Surrogate-model predictions

| crystal | theory | remark | work of separation [J/m²] |
|---|---|---|---|
| CrB-type TaB (010) on top of fluorite-type NiSi2 (110) | ML-estimated r2SCAN+rVV10 | - | 4.2 |
| P63/mmc Ti2InN(0001) on Fm-3m YB12(111) | ML-estimated r2SCAN+rVV10 | - | 8.5 |
| antifluorite K2S (111) on top of rhombohedral InF3 (01-12) | ML-estimated r2SCAN+rVV10 | - | 0.4 |
| hexagonal TaS2 (0001) on top of hexagonal BN (0001) | ML-estimated r2SCAN+rVV10 | this method failed a lab check: work of separation | 0.4 |
| NiGe (011) (MnP structure)/Li (110) interface | ML-estimated r2SCAN+rVV10 | this method has passed no lab check, and failed one on pairs that react | 2.3 |
| C15 LuIr2 (111) on top of hexagonal MoTe2 (0001) | ML-estimated r2SCAN+rVV10 | this method failed a lab check: work of separation | 1.4 |
| Pm-3n W(100) on Cmc21 K2S3(010) | ML-estimated r2SCAN+rVV10 | this method failed a lab check: work of separation | 3.2 |
| body-centered tetragonal In (110) on top of kesterite Cu2ZnSnS4 (100) | ML-estimated r2SCAN+rVV10 | this method failed a lab check: work of separation | 1.2 |
| I4/mcm CuAl2(110) on P63/mmc Li3P(0001) | ML-estimated r2SCAN+rVV10 | this method failed a lab check: work of separation | 1 |
| cubic Ni3Ge (110) on top of trigonal CaI2 (0001) | ML-estimated r2SCAN+rVV10 | this method failed a lab check: work of separation | 0.6 |
| P63/mmc La(0001) on I41/amd LuPO4(110) | ML-estimated r2SCAN+rVV10 | this method failed a lab check: work of separation | 1.1 |
| P-3m1 PtTe2(0001) on Pm-3m YPt3(100) | ML-estimated r2SCAN+rVV10 | - | 2 |